Read every value below as a machine-learned estimate of what the stated method would give, not as a calculation or measurement. Some random noise has been added.

Going by surrogate r2SCAN meta-GGA, the dopant segregation energy (best interface site relative to the semiconductor interior, negative if the interface is preferred) for the indium-on-Ge substitution sitting between the TiN film and the Ge(110) surface (remark: an idealized interface) should be about -1.3 eV.
Entry for Nb on Si's site next to interstitial N in zinc-blende SiGe (F-43m, an ordered alloy): surrogate HSE06 hybrid DFT E<sub>b</sub> (energy released on pairing) for neutral defects = about 2.4 eV.
In the surrogate r2SCAN meta-GGA description of an interface holding 7.3e14 manganese atoms per square centimetre between Pd(001) and YOF(0001) (remark: not checked against measurements), the relaxed work of adhesion is 0.30 J m-2.
The surrogate r2SCAN meta-GGA number for the segregation energy of an extra titanium atom between lattice sites at the interface between ScGe and Ge(100) (remark: an idealized interface) is -1.0 eV.
